Estimates, from a fitted model

# ML-estimated Debye temperature [K]
As4KNdRu4 = 272
PrB5.7526N0.1174 = 687
Ti0.01Zr0.99B2 = 934
ZrCoB = 536
Rb6Tl5Cl15 = 135
NaCa3Ru4O12 = 509
Hg2Cu2Ni(TeO)2 = 152
tetragonal DyYAs2O8 (I41/amd, no. 141) = 446
Zr0.94Ti0.06N0.935 = 579
NGaSi = 635
Ag3Cu2SbO6 = 257
Nb5S4 = 377
LuF2Pd5 (I4/mmm) = 278
SrGdO3 = 363
ScBi(TaO4)2 = 396
Fe0.9Bi1.1O4 = 397